# Values estimated by a neural network for known or invented materials (not calculations)

orthorhombic Ta5MoSi12 (space group Amm2, #38); ML-r2SCAN; energy of formation: -0.4 eV per atom
orthorhombic Ca6Cu4Pd3Pt3 (space group Cmcm, #63); ML-r2SCAN; energy of formation: -0.6 eV per atom
orthorhombic Th2S3 (space group Pnma, #62); ML-r2SCAN; energy of formation: -2.2 eV per atom
Ni2CrSe4 (space group P-1); ML-r2SCAN; plasma frequency: 2.1 eV
rhombohedral NaGaO2 (space group R-3m, #166); ML-r2SCAN; static permittivity: 10
rhombohedral Mg4Pd2CuAg (space group R-3m, #166); ML-r2SCAN; estimated band gap: 0.0 eV
MgMnIn2O6 (space group P21/c); ML-r2SCAN+U, with PBEsol+U's ε∞; static permittivity: 21
ZrSi on a β-Ga2O3(100) substrate; ML-r2SCAN; interface energy: -1.9 J/m²
(001) triclinic Pu4Mg2ZrPd3O18 surface (space group P-1, #2); ML-RPBE; adsorption energy of N by RPBE: 2.4 eV
rhombohedral TbMnO3 (space group R3m, #160); ML-r2SCAN; electronic permittivity by r2SCAN: 6.0
Lu3Pb gate electrode on amorphous Al2O3; ML-r2SCAN (remark: a learned potential made the glass); unrelaxed work of separation: 3.0 J/m²
hexagonal MoC(10-10) on top of cubic MgIn2S4(100); ML-r2SCAN+rVV10 with HSE06 band edges (remark: this method failed a lab check); electron barrier: 0.4 eV
monoclinic C6H8CdN6O6 (space group P21/c, #14), C interstitial (C_i), in the growth limit that most favours this defect; ML-r2SCAN+rVV10 with HSE06 band edges (remark: further charges may be stable); formation energy with Fermi level in mid gap: 4.0 eV
cubic MgCu4Zn (space group F-43m, #216); ML-r2SCAN; plasma frequency: 7.4 eV
monoclinic Cu2GaAlSe2S2 (space group C2, #5), H in an interstitial position (H_i); ML-r2SCAN with HSE06 band edges (remark: further charges may be stable); transition level above valence band (0/-1): 1.2 eV
amorphous Te56Y25Al19 oxide; an ML model of a learned potential; density: 4.6 g/cm³
hexagonal HfN (space group P-62m, #189); ML-r2SCAN; resistivity at 300 K: 18 μΩ cm
orthorhombic CePr2Nb6C3N6 (space group Pmm2, #25); ML-r2SCAN; bulk modulus: 237 GPa
YNi3 on GaSb(110); ML-r2SCAN; interface energy: -0.1 J/m²
monoclinic Ag2CdGeSeS3 (space group Cm, #8); ML-GW (G0W0@r2SCAN); estimated band gap: 1.4 eV
(0001) rhombohedral Pd3In2Se2 surface (space group R-3m, #166); ML-r2SCAN; surface energy: 0.5 J/m²
Ni3Si on a SiGe(110) substrate; ML-r2SCAN with HSE06 band edges (remark: this method failed a lab check); electron barrier: 0.7 eV
(11-20) hexagonal La3Nb2Mo2PtRh14 surface (space group P-6m2, #187); ML-r2SCAN; work function: 3.9 eV
cubic Si3P4 (space group P-43m, #215); ML-r2SCAN; bulk modulus: 82 GPa
orthorhombic NiPd2 (space group Immm, #71); ML-r2SCAN; energy of formation: 0.0 eV per atom
monoclinic LiCuIn2Sn2S8 (space group P21, #4), at a temperature of 300 K; ML-r2SCAN; isotopically pure lattice thermal conductivity: 2.8 W/(m K)
trigonal FrMnZnFe3Cl14 (space group P312, #149); ML-r2SCAN+U+rVV10; mean electron mass: 29 electron masses
tetragonal TaAs(101) grown on hexagonal ZnO(11-20); ML-r2SCAN+rVV10 (remark: this method failed a lab check); work of separation: 1.7 J/m²
SnGe (space group R-3m), (10-17) surface; ML-r2SCAN; surface energy: 0.8 J/m²
bilayer Li2ZnS2O6(H2O)2; ML-r2SCAN+rVV10 (remark: this method failed a lab check); work of separation: 0.42 J/m²
glassy B62Si17Nb21; ML-r2SCAN (remark: a learned potential made the glass; the modulus is about 15% above a fully relaxed glass's); Young's modulus: 212 GPa
tetragonal Y8Si5Bi (space group I-4, #82); ML-r2SCAN; bulk modulus: 69 GPa